Machine-learning estimates, not calculations

| Formula | Method | Remark | Work of separation [J/m²] |
|---|---|---|---|
| Fm-3m TbAs(100) on Fm-3m TaN(100) | surrogate r2SCAN+rVV10 | - | 1.51 |
| B2 HoRh(110) on a monoclinic NdCuS₂(001) substrate | surrogate r2SCAN+rVV10 | this method failed a lab check: work of separation | 1.83 |
| SiC(110) (F-43m) on an orthorhombic CaBr₂(110) substrate | surrogate r2SCAN+rVV10 | - | 0.49 |
| orthorhombic BaPd(111) on a rhombohedral Sr₂NBr(10-11) substrate | surrogate r2SCAN+rVV10 | this method failed a lab check: work of separation | 0.51 |
| hexagonal TiB₂(10-11) on a hexagonal TaS₂(0001) substrate | surrogate r2SCAN+rVV10 | - | 1.64 |
| hexagonal YGa₂(11-20) on a B20 PdGa(100) substrate | surrogate r2SCAN+rVV10 | - | 2.29 |
| cubic V₃Si(111) on an antifluorite Na₂O(111) substrate | surrogate r2SCAN+rVV10 | this method failed a lab check: work of separation | 1.89 |
| C15 YRh₂(100) on a fcc Au(111) substrate | surrogate r2SCAN+rVV10 | - | 3.13 |
| Be(0001) bonded to LaInO₃(010) | surrogate r2SCAN+rVV10 | this method failed a lab check: a work of adhesion's change between two substrates | 2.23 |
| Pm-3m ScAl3(111) on P-3m1 TiTe2(0001) | surrogate r2SCAN+rVV10 | - | 0.86 |
| tetragonal ZrS(001) on a Ruddlesden-Popper Ba₂ZrS₄(001) substrate | surrogate r2SCAN+rVV10 | this method failed a lab check: work of separation | 0.63 |
| L12 NbIr₃(100) on an orthorhombic CaZrO₃(010) substrate | surrogate r2SCAN+rVV10 | this method failed a lab check: work of separation | 2.87 |
| Heusler Co₂MnSn(111) on an orthorhombic Ag₂BaSnSe₄(010) substrate | surrogate r2SCAN+rVV10 | this method failed a lab check: work of separation | 2.11 |
| Fm-3m Cu(111) on P63mc PbI2(0001) [4H polytype] | surrogate r2SCAN+rVV10 | this method failed a lab check: work of separation | 0.43 |
| monoclinic HfTe₃(001) on a hexagonal NbN(10-12) substrate | surrogate r2SCAN+rVV10 | - | 1.92 |
| hexagonal BaAg₅(10-10) on a tetragonal MgSiAs₂(001) substrate | surrogate r2SCAN+rVV10 | this method failed a lab check: work of separation | 1.49 |
| trigonal BaZnO₂(10-10) on a trigonal Te(10-10) substrate | surrogate r2SCAN+rVV10 | - | 0.67 |
| Fm-3m ThGe(100) on Fm-3m ScSe(100) | surrogate r2SCAN+rVV10 | - | 0.93 |
| I4/m Nb21S8(100) on Pnma IrSi(101) | surrogate r2SCAN+rVV10 | - | 3.61 |
| tetragonal ThOSe(001) on a rhombohedral RbSmSe₂(10-11) substrate | surrogate r2SCAN+rVV10 | - | 0.28 |
| monoclinic Gd₃BiO₃(001) on a fluorite ThO₂(111) substrate | surrogate r2SCAN+rVV10 | - | 0.95 |
| trigonal Sc₂C(0001) on an orthorhombic SrNbO₃(010) substrate | surrogate r2SCAN+rVV10 | - | 2.22 |
| CsCl-type TbZn(110) on a cubic Ti₂C(110) substrate | surrogate r2SCAN+rVV10 | - | 3.31 |
| P213 FeSi(110) on P4/nmm SrHBr(001) | surrogate r2SCAN+rVV10 | - | 0.3 |
| hexagonal WS₂(0001) on a cubic GaAs(111)A substrate | surrogate r2SCAN+rVV10 | - | 0.36 |
| cubic Ir(100) on a perovskite KMgH₃(110) substrate | surrogate r2SCAN+rVV10 | this method failed a lab check: work of separation | 2.37 |
| C2/m Nb6C5(11-1) on Fm-3m Pt(110) | surrogate r2SCAN+rVV10 | - | 4.83 |
| CsCl-type ThTe(110) on an orthorhombic W₂C(010) substrate | surrogate r2SCAN+rVV10 | - | 3.46 |
| L10 NbIr(110) on a tetragonal RbN₃(001) substrate | surrogate r2SCAN+rVV10 | this method failed a lab check: work of separation | 1.39 |
| hexagonal CrSb(10-10) on a monoclinic Ba₃As₁₄(010) substrate | surrogate r2SCAN+rVV10 | this method failed a lab check: work of separation | 0.68 |
| Fd-3m Ti2C(111) on R-3 CaSnF6(01-12) | surrogate r2SCAN+rVV10 | this method failed a lab check: work of separation | 4.12 |
| Fm-3m Al(111) on Fm-3m Co2FeGa(111) | surrogate r2SCAN+rVV10 | - | 4.23 |